Neural-network predictions (not simulated directly):

Ac2SnO (space group Cmcm) by ML-DFT-r2SCAN -> bulk over shear modulus 2.10
Ba2Sr5 (space group C2/m) by ML-DFT-r2SCAN -> bulk over shear modulus 1.85
ordered Hf0.25Ti0.75C (space group Pm-3m) by ML-DFT-r2SCAN -> bulk over shear modulus 1.33
C6H16Ge2Se6P2Mn (space group C2/c) by ML-r2SCAN+rVV10 -> bulk over shear modulus 2.05
La2Pt2Cu (space group C2/m) by ML-DFT-r2SCAN -> bulk over shear modulus 4.32
TaTe5 (space group Cmcm) by ML-r2SCAN+rVV10 -> bulk over shear modulus 2.16
La4PtZr3 (space group I4/mmm) by ML-r2SCAN+rVV10 -> bulk over shear modulus 2.43
Sr2Rh2ZrS5 (space group C2/m) by ML-DFT-r2SCAN -> bulk over shear modulus 2.25
Pt2InGe (space group Pmn2_1) by ML-DFT-r2SCAN -> bulk over shear modulus 2.98
Y4PdAg3 (space group Pmm2) by ML-DFT-r2SCAN -> bulk over shear modulus 3.81
SrMnNiN2 (space group I-4m2) by ML-DFT-r2SCAN -> bulk over shear modulus 1.93
Hf3Zn2Ga8Cu6Au6 (space group Amm2) by ML-DFT-r2SCAN -> bulk over shear modulus 3.17